Estimated by a model fitted to DFT

Crystal & Functional & Remark & Separation work [J/m²] \\
\hline
FePd(101)/BaMg$_2$Sb$_2$(10$\bar{1}$1) interface & ML-predicted r2SCAN+rVV10 & this method failed a lab check: work of separation & 1.52 \\
PdCoO$_2$(0001)/Nd$_2$O$_3$(0001) interface & ML-predicted r2SCAN+rVV10 & this method failed a lab check: work of separation & 2.52 \\